Surrogate-model predictions

Within ML-r²SCAN+rVV10, Cr(110)/Sr-terminated SrZrO₃(010) (orthorhombic perovskite structure) (remark: this method failed a lab check: a work of adhesion's change between two substrates) is found to have a separation work of 1.3 J/m².
Within ML-r²SCAN+rVV10, BeS(110) (F4̄3m) on top of SrZnO₂(001) (Pnma) is found to have an ideal work of separation (W_sep) of 1.43 J/m².
Hf₃Si₂(100) (P4/mbm) on top of HgI₂(001) (P4₂/nmc) was studied in ML-r²SCAN+rVV10 (remark: this method failed a lab check: work of separation), where its ideal work of separation (W_sep) equals 2.01 J/m².
Within ML-r²SCAN+rVV10, Ni₅Ge₃(100) (C2) on top of TaMoN(001) (P4/nmm) is found to have an ideal work of separation (W_sep) of 2.13 J/m².
W(100) (Im3̄m) on top of PtS(001) (P4₂/mmc) was studied in ML-r²SCAN+rVV10 (remark: this method failed a lab check: work of separation), where its ideal work of separation (W_sep) equals 3.99 J/m².
Al₃Sc(111)/TaB(111) (CrB structure) was studied in ML-r²SCAN+rVV10 (remark: this method has passed no lab check, and failed one on pairs that react), where its separation work equals 3.29 J/m².
Within ML-r²SCAN+rVV10, YCu₅(101̄0) (P6/mmm) on top of Ti₅Al₂C₃(0001) (R3̄m) is found to have an ideal work of separation (W_sep) of 3.57 J/m².
Within ML-r²SCAN+rVV10, Ta₂Ni(110) (I4/mcm) on top of CsPbBr₃(100) (Pm3̄m) (remark: this method failed a lab check: work of separation) is found to have an ideal work of separation (W_sep) of 1.89 J/m².
Within ML-r²SCAN+rVV10, MnIr(101) (P4/mmm) on top of Lu₂Si₂O₇(110) (C2/m) (remark: this method failed a lab check: work of separation) is found to have an ideal work of separation (W_sep) of 1.15 J/m².
Within ML-r²SCAN+rVV10, Ir₃Si(101) (I4/mcm) on top of InNbO₄(010) (P2/c) (remark: this method failed a lab check: work of separation) is found to have an ideal work of separation (W_sep) of 1.72 J/m².
Within ML-r²SCAN+rVV10, TiRe(100) (Pm3̄m) on top of Nb₂GaC(0001) (P6₃/mmc) is found to have an ideal work of separation (W_sep) of 5.63 J/m².
Within ML-r²SCAN+rVV10, Ag(100) (Fm3̄m) on top of Ni₂Si(001) (Pnma) is found to have an ideal work of separation (W_sep) of 2.38 J/m².
ZnSnAs₂(110) (I4̄2d) on top of SnF₄(001) (I4/mmm) was studied in ML-r²SCAN+rVV10, where its ideal work of separation (W_sep) equals 0.34 J/m².
CaTiO₃(001) (Pnma) on top of GaN(110) (F4̄3m) was studied in ML-r²SCAN+rVV10, where its ideal work of separation (W_sep) equals 1.72 J/m².
Within ML-r²SCAN+rVV10, Zr(101̄1) (P6₃/mmc) on top of Mo₂C(101) (Pbcn) is found to have an ideal work of separation (W_sep) of 4.87 J/m².
Within ML-r²SCAN+rVV10, GdSb(100) (Fm3̄m) on top of SrCuAs(0001) (P6₃/mmc) (remark: this method failed a lab check: work of separation) is found to have an ideal work of separation (W_sep) of 0.81 J/m².
Hf(0001)/ZnO(112̄0) (wurtzite structure) was studied in ML-r²SCAN+rVV10 (remark: this method failed a lab check: a work of adhesion's change between two substrates), where its separation work equals 3.84 J/m².
Within ML-r²SCAN+rVV10, Pb(001)/TiC(110) (rock salt structure) (remark: this method has passed no lab check, and failed one on pairs that react) is found to have a separation work of 1.91 J/m².
Within ML-r²SCAN+rVV10, Pt(100) (Fm3̄m) on top of BaMoO₄(101) (I4₁/a) (remark: this method failed a lab check: work of separation) is found to have an ideal work of separation (W_sep) of 0.7 J/m².
BaWO₄(001) (I4₁/a) on top of KMgF₃(100) (Pm3̄m) was studied in ML-r²SCAN+rVV10, where its ideal work of separation (W_sep) equals 0.92 J/m².
Gd₂BiO₂(101) (I4/mmm) on top of TmAu(110) (Pm3̄m) was studied in ML-r²SCAN+rVV10, where its ideal work of separation (W_sep) equals 1.72 J/m².
P63/mmc YCuO2(10-10) on Fm-3m PrN(100) was studied in ML-r²SCAN+rVV10, where its ideal work of separation (W_sep) equals 1.09 J/m².
Ba(110)/YTaO₄(010) (M′-fergusonite structure) was studied in ML-r²SCAN+rVV10 (remark: this method failed a lab check: a work of adhesion's change between two substrates), where its separation work equals 0.92 J/m².
Pm-3m SrHg(100) on Fdd2 Y3Ge5(001) was studied in ML-r²SCAN+rVV10, where its ideal work of separation (W_sep) equals 1.61 J/m².
InP(100) (F4̄3m) on top of Ge(110) (Fd3̄m) was studied in ML-r²SCAN+rVV10, where its ideal work of separation (W_sep) equals 2.1 J/m².
P4/mmm NbRu(101) on I4/mmm TiAl3(112) was studied in ML-r²SCAN+rVV10, where its ideal work of separation (W_sep) equals 4.13 J/m².
Ag(111) (Fm3̄m) on top of CoSn₂(101) (I4/mcm) was studied in ML-r²SCAN+rVV10, where its ideal work of separation (W_sep) equals 1.68 J/m².
Within ML-r²SCAN+rVV10, HfTe₂(0001) (P3̄m1) on top of RbErO₂(0001) (R3̄m) (remark: this method failed a lab check: work of separation) is found to have an ideal work of separation (W_sep) of 0.33 J/m².
VNi₃(001) (I4/mmm) on top of CaSO₄(010) (Cmcm) was studied in ML-r²SCAN+rVV10 (remark: this method failed a lab check: work of separation), where its ideal work of separation (W_sep) equals 0.67 J/m².
ThRh₃(100) (Pm3̄m) on top of Al₅C₃N(0001) (P6₃/mmc) was studied in ML-r²SCAN+rVV10 (remark: this method failed a lab check: work of separation), where its ideal work of separation (W_sep) equals 3.17 J/m².
Within ML-r²SCAN+rVV10, YSi₂(101̄0) (P6/mmm) on top of TbHg(100) (Pm3̄m) is found to have an ideal work of separation (W_sep) of 2.63 J/m².
Within ML-r²SCAN+rVV10, LaN(100) (Fm3̄m) on top of PbClF(001) (P4/nmm) is found to have an ideal work of separation (W_sep) of 0.44 J/m².